# A fitted model's guesses

ML-DFT-r2SCAN run on film of Ru3Hf on amorphous HfO2 (remark: a learned potential made the glass; this method failed a lab check) finished: effective gate work function φm,eff = 4.08 eV
ML-DFT-r2SCAN run on Be3GePN5(10-3) surface (C2) finished: ionisation energy = 5.97 eV
ML-r²SCAN+U, with HSE06's ε∞ run on Ca2PtO4 (Cmmm) finished: total (electronic + ionic) dielectric constant = 9.0
ML-DFT-HSE06 run on SnCd2GeP4 (I-4), Al_Sn (remark: further charges may be stable) finished: acceptor ionization energy (0/−1) = 0.02 eV